Surrogate-model predictions

## rhombohedral Y$_2$C (0001)/tetragonal FeNi (001) junction
surrogate r²SCAN+rVV10 results
work of separation per unit area: 3 J m-2